Approximate values from a learned model for known or invented materials (not first-principles results)

Compound & Space group & Case & Functional & Remark & Result \\
\hline
CaN₈Si₃W₃ & Imm2 & - & ML-r²SCAN shifted to the HSE06 gap & - & refractive index nc at 589 nm 2.83 \\
Ag(001) on Li2SiO3(100) (lithium metasilicate structure) & - & - & ML-r²SCAN+rVV10 & - & interfacial distance 2.49 angstrom \\
LaNi₂O₅ (lanthanum nickel oxide) & Pbam & - & ML-HSE & - & sub-gap reflectivity R 0.186 \\
BiGeIn₂ & R3m & - & ML-r²SCAN+rVV10 & - & interconnect figure of merit ρλ 13.9 ×10⁻¹⁶ Ω m² \\
Bi₂PdTe₃Zr₅ & P4mm & - & ML-HSE & - & predicted band gap with SOC 0.00 eV \\
Ba₃HfV₂O₉ (barium hafnium vanadium oxide) & C2 & - & ML-r²SCAN+U shifted to the HSE06 gap & - & Δn(589 nm) 0.109 \\
Zr₄Au₂In₅ intermetallic & P2/m & - & ML-r²SCAN & - & lowest plasma frequency ωp 2.04 eV \\
CaRhCu₃ intermetallic & Cmcm & - & ML-r²SCAN & - & interconnect figure of merit ρλ 15.7 ×10⁻¹⁶ Ω m² \\
Bi4TeO5 & I4 & - & ML-r²SCAN shifted to the HSE06 gap & - & coefficient of direct absorption for 589 nm light 4.4 per μm \\
MnO₆SiY₂ & P2₁/c & - & ML-r²SCAN+U & - & saturation magnetic polarisation Js 0.000 T \\
LuNbN₂ (lutetium niobium nitride) & Pnma & - & ML-r²SCAN & - & lowest plasma frequency ωp 1.47 eV \\
AgBaB9O15 & R3c & - & ML-r²SCAN + spin-orbit coupling & - & SOC-corrected r2SCAN band gap 4.29 eV \\
Ca₃Hg₂O₂₂Ti₆W₂ & P2/c & - & ML-r²SCAN & - & cohesive energy 6.15 eV/atom \\
Ba₂PtZn₃ intermetallic & Pmm2 & - & ML-r²SCAN & - & ratio of bulk modulus to shear modulus 2.98 \\
Ba₃NSb & P6₃/mmc & C_N defect & ML-r²SCAN+rVV10 with HSE06 band edges & further charges may be stable & (+/0) donor level below the conduction band 0.94 eV \\
HfS₃₂Se₁₅ & R-3m & - & ML-r²SCANh & - & net magnetic moment μ 0.000 Bohr magnetons per atom \\